Q: What does ML-DFT-r2SCAN give for the crystalline Hf$_3$Mo–amorphous HfO$_2$ interface (remark: a learned potential made the glass)?
A: The unrelaxed work of separation is 3.86 J/m².

Q: What does ML-r²SCAN+rVV10 give for a VB$_7$H$_{20}$C$_7$NO$_2$(010) slab (P-1, triclinic)?
A: The surface energy is 0.13 J/m².